# ML estimates

Within ML-r2SCAN+rVV10, the Ru(10-10)–InSe monolayer interface is found to have a unrelaxed work of separation of 3.72 J/m².

monolayer WS2 on Hf(0001) was studied in ML-r2SCAN+rVV10, where its unrelaxed work of separation equals 2.57 J/m².

the Nb(100)–SnSe monolayer interface was studied in ML-r2SCAN+rVV10, where its unrelaxed work of separation equals 4.55 J/m².

Within ML-r2SCAN+rVV10, monolayer WSe2 on ZrC(100) is found to have a unrelaxed work of separation of 0.49 J/m².

the MoSi<sub>2</sub>(110)–PdSe<sub>2</sub> monolayer interface was studied in ML-r2SCAN+rVV10, where its unrelaxed work of separation equals 2.11 J/m².

Within ML-r2SCAN+rVV10, the PtTe–ZrNCl monolayer interface is found to have a unrelaxed work of separation of 0.23 J/m².

Within ML-r2SCAN+rVV10, the HfSiS–InSe monolayer interface is found to have a unrelaxed work of separation of 0.30 J/m².

Within ML-r2SCAN+rVV10, the Ni(100)–WS<sub>2</sub> monolayer interface is found to have a unrelaxed work of separation of 1.52 J/m².

Within ML-r2SCAN+rVV10, monolayer GaSe on Ag(111) is found to have a unrelaxed work of separation of 0.50 J/m².

the NbC(100)–ZrS<sub>2</sub> monolayer interface was studied in ML-r2SCAN+rVV10, where its unrelaxed work of separation equals 1.06 J/m².

Within ML-r2SCAN+rVV10, the TaS<sub>2</sub>–SnS monolayer interface is found to have a unrelaxed work of separation of 0.44 J/m².

Within ML-r2SCAN+rVV10, the Ti<sub>2</sub>CCl<sub>2</sub>–MoTe<sub>2</sub> monolayer interface is found to have a unrelaxed work of separation of 0.27 J/m².